Estimated by a model fitted to DFT

{"formula": "cubic ScAl3 (110)/cubic PbTe (110) interface", "xc": "ML-predicted r2SCAN+rVV10", "remark": "this method failed a lab check: work of separation", "work of separation [J/m²]": 1.06}
{"formula": "orthorhombic Ca3VN3 (100)/cubic PrN (100) interface", "xc": "ML-predicted r2SCAN+rVV10", "work of separation [J/m²]": 1.06}
{"formula": "α-Ga (001)/fcc Ag (110) interface", "xc": "ML-predicted r2SCAN+rVV10", "work of separation [J/m²]": 1.62}
{"formula": "L10 MnPt (110)/rhombohedral Sr2NBr (10-14) interface", "xc": "ML-predicted r2SCAN+rVV10", "remark": "this method failed a lab check: work of separation", "work of separation [J/m²]": 1.52}
{"formula": "cubic ZnGa2O4 (100)/cubic LiCl (100) interface", "xc": "ML-predicted r2SCAN+rVV10", "work of separation [J/m²]": 0.78}
{"formula": "orthorhombic Zn2SnO4 (100) [spinel (110)]/cuprite Cu2O (110) interface", "xc": "ML-predicted r2SCAN+rVV10", "work of separation [J/m²]": 1.78}
{"formula": "L10 MnPt (110)/SiO2 (100) (I-42d) interface", "xc": "ML-predicted r2SCAN+rVV10", "remark": "this method failed a lab check: work of separation", "work of separation [J/m²]": 1.87}
{"formula": "orthorhombic Ca3AsN (100)/SiO2 (100) (P41212) interface", "xc": "ML-predicted r2SCAN+rVV10", "work of separation [J/m²]": 3.23}
{"formula": "C15 YPt2 (110)/orthorhombic Ag2BaSnSe4 (001) interface", "xc": "ML-predicted r2SCAN+rVV10", "remark": "this method failed a lab check: work of separation", "work of separation [J/m²]": 1.37}
{"formula": "α-Pt2Si (101)/tetragonal CuAu (110) interface", "xc": "ML-predicted r2SCAN+rVV10", "work of separation [J/m²]": 2.72}
{"formula": "cubic LuPd (111)/cubic FeNi3 (111) interface", "xc": "ML-predicted r2SCAN+rVV10", "work of separation [J/m²]": 3.33}
{"formula": "CsCl-type TlCl (110)/rhombohedral KSmS2 (10-14) interface", "xc": "ML-predicted r2SCAN+rVV10", "work of separation [J/m²]": 0.49}